## orthorhombic Ba6Zn2MnHfMo2O18 (Immm)
ML-r²SCAN results
estimated energy band gap: 1.72 eV

## monoclinic TiO(NO3)2 (P2_1/c)
ML-r2SCAN+rVV10 results
estimated energy band gap: 3.06 eV